Estimates for ideal, clean interfaces

[ML-estimated r2SCAN+rVV10] I4/mcm Mo₅Si₃ (100) grown on Fm3̄m Ag (111): work of separation per unit area = 2.66 J m-2
[ML-estimated r2SCAN+rVV10] Im3̄m Cr (100) grown on I4₁md NbP (101): work of separation per unit area = 3.71 J m-2
[ML-estimated r2SCAN+rVV10] I4₁/a SrZnF₄ (101) grown on I4₁/a SrMoO₄ (101): work of separation per unit area = 1.42 J m-2
[ML-estimated r2SCAN+rVV10] Ce (001)/Mo₂C (111) (remark: this method has passed no lab check, and failed one on pairs that react): interface separation energy = 3.72 J m-2